Estimates, from a fitted model

# ML-estimated thermal conductivity [W/(m K)]; ML-estimated Debye temperature θ_D [K]; ML-estimated volume per atom [Å³]
Ba6Eu2O17Ti4 = 2.4 394 14.73
Rb2Cd5Ga2As6 = 1.3 193 26.5
AgTa14Te2 = 8 240 18.67
CoFO3W = 2.7 369 11.90
BrCs7Hg9I24 = 0.23 92.2 45.4
BeIn2GeO6 = 6.4 476 11.28
hexagonal vanadium antimonide (VSb) [P63/mmc] = 9 307 19.01
Li0.31Ag0.69InSe2 = 0.8 183 26.5
GeMgP2 = 21 400 21.9
O14Sr5Te3 = 1.9 400 13.61
Ba2GeP2 = 1.3 253 29.5
BaCuSb = 2.6 250 28.8
Cs0.8Na0.2F = 0.59 190 23.8
Cd0.96Be0.04Te = 2.8 161 32.8
Sc0.99Yb0.01BO3 = 22 716 10.02
Pd3Pr2Se2 = 6.5 209 21.3
FPbSbTe2 = 0.65 150 28.1
C2Li2NiO6 = 3.2 569 9.43
Co2Mn2O7 = 7.5 540 9.67
Gd2.98Pb0.02Fe5O12 = 4.5 494 12.10
AlBi3Si = 4.0 131 29.5
magnesium germanium arsenide (MgGeAs2) = 8 296 24.3
Cd0.75Zn0.25Se = 3.4 200 26.7
Ag3Se4V = 0.75 148 26.4
CoK2O7RhS3 = 2.3 321 15.32
Ag2GeSe4Zn = 0.59 197 24.4
Sc0.48Y1.52O3 = 8 520 14.09
trigonal NbNdO6Pd [P312] = 3.3 401 13.02
La7Sb8Y = 1.9 230 33.4
InPTe3 = 0.8 154 30.0
Ga2GeTe = 6.0 272 26.2
GdMo2O8Rb = 2.4 275 16.10